Estimated by a model fitted to DFT

cubic Au(100) deposited on hexagonal AlTi₄N₃(0001) was studied in ML-predicted r2SCAN+rVV10, where its work of interfacial separation equals 4.44 J/m2.
Within ML-predicted r2SCAN+rVV10, Pnma SrRuO3(010) on P4/nmm AgLaOS(001) (remark: this method failed a lab check: work of separation) is found to have a work of interfacial separation of 1.89 J/m2.
I4/mmm CaO2(001) on Fm-3m CaS(100) was studied in ML-predicted r2SCAN+rVV10, where its work of interfacial separation equals 0.5 J/m2.
Within ML-predicted r2SCAN+rVV10, Pm-3m ScAl3(111) on R-3m Bi2Se3(0001) (remark: this method failed a lab check: work of separation) is found to have a work of interfacial separation of 0.66 J/m2.